Estimates, from a fitted model

# ML-estimated modulus of compression [GPa]
Mo-Re compound Mo0.93Re0.07 | 276
zinc iron selenide Zn0.9Fe0.1Se | 62
InPt2 | 187
Nd2Cd2Co4O11 | 163
Mo-Co compound Mo0.52Co0.48 | 250
tin arsenide SnAs2 | 51
Os3N | 378
CsAsO2 | 20.1
calcium magnesium niobium oxide Ca3MgNb2O9 | 144
TiH12 (I4/mmm) | 6.8
Y-Ni compound Y7Ni3 | 52
Ge0.82Sn0.18Te | 34.1
bismuth cadmium selenide Bi2CdSe4 | 45.5
LiSc0.99Cr0.01SiO4 | 129
cerium manganese oxide CeMnO3 | 138
manganese nickel oxide MnNiO2 | 165